Surrogate-model predictions

[ML-predicted HSE06] bulk hexagonal BN, first-neighbour pair formed by the B monovacancy and Na occupying one B site (remark: shallow levels aren't counted): E(-2/-3) − E_VBM = 4.64 eV